Output of a DFT surrogate for real and hypothetical materials (not simulated directly).

* Ge<sub>2</sub>In<sub>3</sub>Nb<sub>4</sub>S<sub>6</sub>Te<sub>6</sub> (space group R-3m, no. 166): ML-HSE06 hybrid DFT estimated band gap 0.00 eV
* cubic ScPd<sub>3</sub>(110) contact on rock-salt PbPo(111): ML-r2SCAN+rVV10 with HSE06 band edges (remark: this method failed a lab check) electron barrier -0.26 eV
* SrCd2O3 (space group C2/m): ML-r2SCAN meta-GGA electron effective mass 0.243 m_e
* NbNi3 on GaN(0001): ML-r2SCAN meta-GGA interface energy 1.92 J/m²